Approximate values from a learned model for possibly hypothetical materials (not first-principles results):

an ML model of a dielectric-dependent hybrid + SOC run on junction between β-Al0.5In0.25Ga1.25O3 and β-Al1.5In0.25Ga0.25O3, coherently strained to (001)-oriented β-Al1.25Ga0.75O3 (remark: this method failed a lab check) finished: valence band offset ΔE_v (positive if lower in β-Al1.5In0.25Ga0.25O3) = 0.4 eV
an ML model of a dielectric-dependent hybrid + SOC run on junction between Sr0.5Pb0.5ZrO3 and PbSnO3, coherently strained to (001)-oriented SrTiO3 (remark: this method failed a lab check) finished: valence band offset ΔE_v (positive if lower in PbSnO3) = 0.5 eV
an ML model of a dielectric-dependent hybrid + SOC run on junction between β-(In0.25Ga0.75)2O3 and β-(Al0.125Ga0.875)2O3, coherently strained to (−201)-oriented β-Ga2O3 (remark: this method failed a lab check) finished: valence band offset ΔE_v (positive if lower in β-Al0.25Ga1.75O3) = 0.3 eV
an ML model of a dielectric-dependent hybrid + SOC run on junction between Y0.5Bi0.5LuO3 and KTa0.25Sb0.75O3, coherently strained to (001)-oriented SrZr0.25Ti0.75O3 (remark: this method failed a lab check) finished: valence band offset ΔE_v (positive if lower in KTa0.25Sb0.75O3) = 1.7 eV
an ML model of a dielectric-dependent hybrid + SOC run on junction between PbTiO3 and Sr0.5Pb0.5TiO3, coherently strained to (001)-oriented LaGaO3 (remark: this method failed a lab check) finished: valence band offset ΔE_v (positive if lower in Sr0.5Pb0.5TiO3) = 0.0 eV
an ML model of a dielectric-dependent hybrid + SOC run on junction between Sr0.5Ca0.5TiO3 and CaSnO3, coherently strained to (001)-oriented KTaO3 (remark: this method failed a lab check) finished: valence band offset ΔE_v (positive if lower in CaSnO3) = 1.0 eV
an ML model of a dielectric-dependent hybrid + SOC run on PbZrO3/LaInO3 on PbSnO3(001) (remark: this method failed a lab check) finished: valence band offset ΔE_v (positive if lower in LaInO3) = 0.7 eV
an ML model of a dielectric-dependent hybrid + SOC run on AgTaO3/PbSnO3 on LaScO3(001) (remark: this method failed a lab check) finished: valence band offset ΔE_v (positive if lower in PbSnO3) = 0.1 eV
an ML model of a dielectric-dependent hybrid + SOC run on junction between CaSnO3 and PbHf0.25Ge0.75O3, coherently strained to (001)-oriented SrHfO3 (remark: this method failed a lab check) finished: valence band offset ΔE_v (positive if lower in PbHf0.25Ge0.75O3) = -1.4 eV
an ML model of a dielectric-dependent hybrid + SOC run on junction between K0.5Na0.5TaO3 and Na0.5Ag0.5TaO3, coherently strained to (001)-oriented PbZrO3 (remark: this method failed a lab check) finished: valence band offset ΔE_v (positive if lower in Na0.5Ag0.5TaO3) = -0.2 eV
an ML model of a dielectric-dependent hybrid + SOC run on La0.5Bi0.5Al0.25Sc0.75O3/Sr0.5Pb0.5ZrO3 on Sr0.5Pb0.5Hf0.5Sn0.5O3(001) (remark: this method failed a lab check) finished: valence band offset ΔE_v (positive if lower in Sr0.5Pb0.5ZrO3) = -0.3 eV
an ML model of a dielectric-dependent hybrid + SOC run on junction between Ba0.5Sr0.5TiO3 and Sr0.5Pb0.5TiO3, coherently strained to (001)-oriented YGaO3 (remark: this method failed a lab check) finished: valence band offset ΔE_v (positive if lower in Sr0.5Pb0.5TiO3) = -1.0 eV
an ML model of a dielectric-dependent hybrid + SOC run on junction between Na0.5Ag0.5TaO3 and LaGaO3, coherently strained to (001)-oriented K0.5Ag0.5TaO3 (remark: this method failed a lab check) finished: valence band offset ΔE_v (positive if lower in LaGaO3) = 0.4 eV
an ML model of a dielectric-dependent hybrid + SOC run on junction between BaSnO3 and BiGaO3, coherently strained to (001)-oriented NdScO3 (remark: this method failed a lab check) finished: valence band offset ΔE_v (positive if lower in BiGaO3) = -1.5 eV
an ML model of a dielectric-dependent hybrid + SOC run on junction between SrZrO3 and Ba0.5Sr0.5ZrO3, coherently strained to (001)-oriented Ba0.5Ca0.5Hf0.25Sn0.75O3 (remark: this method failed a lab check) finished: valence band offset ΔE_v (positive if lower in Ba0.5Sr0.5ZrO3) = 0.0 eV
an ML model of a dielectric-dependent hybrid + SOC run on junction between β-(Al0.125Ga0.875)2O3 and β-Y2O3, coherently strained to (001)-oriented β-Ga2O3 (remark: this method failed a lab check) finished: valence band offset ΔE_v (positive if lower in β-Y2O3) = 0.1 eV
an ML model of a dielectric-dependent hybrid + SOC run on junction between AgNbO3 and Ba0.5Sr0.5Zr0.5Sn0.5O3, coherently strained to (001)-oriented PbHfO3 (remark: this method failed a lab check) finished: valence band offset ΔE_v (positive if lower in Ba0.5Sr0.5Zr0.5Sn0.5O3) = 1.3 eV
an ML model of a dielectric-dependent hybrid + SOC run on junction between K0.5Na0.5TaO3 and PbZr0.75Sn0.25O3, coherently strained to (001)-oriented KTaO3 (remark: this method failed a lab check) finished: valence band offset ΔE_v (positive if lower in PbZr0.75Sn0.25O3) = -0.9 eV
an ML model of a dielectric-dependent hybrid + SOC run on junction between PbTiO3 and PbSnO3, coherently strained to (001)-oriented PbZr0.5Hf0.5O3 (remark: this method failed a lab check) finished: valence band offset ΔE_v (positive if lower in PbSnO3) = 0.5 eV
an ML model of a dielectric-dependent hybrid + SOC run on junction between Na0.5Ag0.5NbO3 and SrGeO3, coherently strained to (001)-oriented KTaO3 (remark: this method failed a lab check) finished: valence band offset ΔE_v (positive if lower in SrGeO3) = 0.4 eV
an ML model of a dielectric-dependent hybrid + SOC run on junction between PbZrO3 and K0.5Ag0.5NbO3, coherently strained to (001)-oriented KTa0.5Sb0.5O3 (remark: this method failed a lab check) finished: valence band offset ΔE_v (positive if lower in K0.5Ag0.5NbO3) = 0.5 eV
an ML model of a dielectric-dependent hybrid + SOC run on junction between SrHfO3 and LaSc0.75Y0.25O3, coherently strained to (001)-oriented Sr0.5Pb0.5SnO3 (remark: this method failed a lab check) finished: valence band offset ΔE_v (positive if lower in LaSc0.75Y0.25O3) = -0.5 eV
an ML model of a dielectric-dependent hybrid + SOC run on junction between AgTaO3 and BaSn0.25Ti0.75O3, coherently strained to (001)-oriented SrTiO3 (remark: this method failed a lab check) finished: valence band offset ΔE_v (positive if lower in BaSn0.25Ti0.75O3) = 0.6 eV
an ML model of a dielectric-dependent hybrid + SOC run on K0.5Ag0.5NbO3/PbTiO3 on PrScO3(001) (remark: this method failed a lab check) finished: valence band offset ΔE_v (positive if lower in PbTiO3) = -0.7 eV
an ML model of a dielectric-dependent hybrid + SOC run on junction between β-(Al0.125Ga0.875)2O3 and β-Al1.25In0.25Ga0.5O3, coherently strained to (−201)-oriented β-Al1.5Ga0.5O3 (remark: this method failed a lab check) finished: valence band offset ΔE_v (positive if lower in β-Al1.25In0.25Ga0.5O3) = 0.0 eV
an ML model of a dielectric-dependent hybrid + SOC run on junction between Ba0.5Sr0.5HfO3 and BaHf0.5Sn0.5O3, coherently strained to (001)-oriented La0.5Bi0.5ScO3 (remark: this method failed a lab check) finished: valence band offset ΔE_v (positive if lower in BaHf0.5Sn0.5O3) = 0.1 eV
an ML model of a dielectric-dependent hybrid + SOC run on junction between K0.5Na0.5Nb0.5Sb0.5O3 and LaScO3, coherently strained to (001)-oriented LaIn0.5Lu0.5O3 (remark: this method failed a lab check) finished: valence band offset ΔE_v (positive if lower in LaScO3) = -0.1 eV
an ML model of a dielectric-dependent hybrid + SOC run on β-Al0.5In0.25Ga1.25O3/β-Al1.25In0.25Ga0.5O3 on β-Al0.5In0.5GaO3(−201) (remark: this method failed a lab check) finished: valence band offset ΔE_v (positive if lower in β-Al1.25In0.25Ga0.5O3) = 0.3 eV
an ML model of a dielectric-dependent hybrid + SOC run on junction between BaTi0.75Ge0.25O3 and BaSnO3, coherently strained to (001)-oriented BaSn0.25Ti0.75O3 (remark: this method failed a lab check) finished: valence band offset ΔE_v (positive if lower in BaSnO3) = 0.7 eV
an ML model of a dielectric-dependent hybrid + SOC run on junction between β-Al0.25In0.25Ga1.5O3 and β-Al1.25Y0.25Ga0.5O3, coherently strained to (010)-oriented β-Ga2O3 (remark: this method failed a lab check) finished: valence band offset ΔE_v (positive if lower in β-Al1.25Y0.25Ga0.5O3) = 0.1 eV
an ML model of a dielectric-dependent hybrid + SOC run on junction between La0.5Bi0.5InO3 and LaIn0.5Lu0.5O3, coherently strained to (001)-oriented La0.5Y0.5Sc0.5Lu0.5O3 (remark: this method failed a lab check) finished: valence band offset ΔE_v (positive if lower in LaIn0.5Lu0.5O3) = 0.4 eV
an ML model of a dielectric-dependent hybrid + SOC run on junction between KTaO3 and Ca0.5Pb0.5SnO3, coherently strained to (001)-oriented Ba0.5Pb0.5TiO3 (remark: this method failed a lab check) finished: valence band offset ΔE_v (positive if lower in Ca0.5Pb0.5SnO3) = -0.9 eV